ML-r2SCAN predicts that the (118) Mn2HfSi surface (space group #139) has a vacuum work function of 3.8 eV. ML-r2SCAN gives Y4GeIr3 (space group #139) a bare plasma frequency ω_pl of 4.0 eV.